Machine-learning estimates:

With ML-r²SCAN+rVV10, we obtain for amorphous Si53Zr31Hf16 oxynitride with 25% N (remark: a learned potential made the glass) a mean number of nearest neighbours around a cation of 4.93.

Calculations on Si₀.₆P₀.₄O₂.₂ glass with ML-r²SCAN+rVV10 (remark: a learned potential made the glass) yield a mean number of nearest neighbours around a cation of 4.06.